## Zn2Pt3O4 in Cmc21
ML-optB86b-vdW results
enthalpy of formation: -0.83 eV atom⁻¹

## junction between In0.5625Al0.3125Ga0.125As and In0.125Al0.75Ga0.125As0.5Sb0.5, strained to InP (001)
ML-HSE06 with spin–orbit coupling results
remark: this method failed a lab check
ΔEc (In0.125Al0.75Ga0.125As0.5Sb0.5 relative to In0.5625Al0.3125Ga0.125As): 0.73 eV

## Nb5CuRu7Pt3 in I212121
ML-r2SCAN results
free-carrier plasma frequency: 3.21 eV

## Ca5GeP2 in I4/mcm, tetragonal
ML-r2SCAN results
enthalpy of formation: -1.09 eV atom⁻¹